At the ML-DD-r²SCANH with spin-orbit coupling level, SrScBGeO₆ (#4) shows an estimated energy band gap of 7.5 eV.